1. Sc3CoC4/SiGe(110) Schottky contact: ML-r2SCAN with HSE06 band edges (remark: this method failed a lab check) Schottky barrier height for electrons 0.59 eV